crystal, symmetry, theory, energy of formation [eV per atom]
Zn2GeO3, "P212121, No. 19", ML-r²SCANh, -1.47
Ni4Co3Zr2, "Fmmm, No. 69", ML-DFT-r2SCAN, -0.29